Surrogate-model predictions for real and hypothetical materials

We ran an ML model of a learned potential on SiO₂–Al₂O₃ glass (88.9 mol% SiO₂, 11.1 mol% Al₂O₃) and found that its density is 2.25 g/cm^3.